At the ML-r²SCAN with HSE06 band edges level, a substitutional F impurity at the Se site (F_{Se}) in alpha-BaCu2Se2 (remark: further charges may be stable) shows a (0/+1) defect level above the top of the valence band of 1.27 eV. According to ML-r²SCAN+rVV10, quasi-harmonic to first order, Na2Ga4SnTe5As4 (space group P-1) has a r²SCAN orientation-averaged coefficient of linear thermal expansion at 300 K of 14.1 ×10⁻⁶ K⁻¹. At the ML-r²SCAN+rVV10 level, Zr24Ga8H (space group P2) shows a bulk modulus B0 of 109 GPa. At the ML-HSE06 + spin-orbit coupling level, In0.125Al0.375Ga0.5P/In0.3125Ga0.6875P on GaP(001) (remark: this method failed a lab check) shows a valence band offset Ev(In0.125Al0.375Ga0.5P) − Ev(In0.3125Ga0.6875P) of -0.29 eV. According to ML-r²SCAN+rVV10 with HSE06 band edges, Pm-3m SrMg(110) on Ima2 Ba2In2O5(100) (remark: this method failed a lab check) has an n-type Schottky barrier of -0.13 eV. At the ML-DFT-r2SCAN level, CoSi2 on ZnO(10-10) shows an interface energy of 0.44 J/m². According to ML-PBEsol+U, GeAs2Se5 (space group C2) has an optical permittivity ε_opt of 8.3. At the ML-DFT-r2SCAN level, Pb and B on each other's sites in BPb3 (space group R-3m) (charge: 0) shows a formation energy of a close antisite pair of 2.61 eV.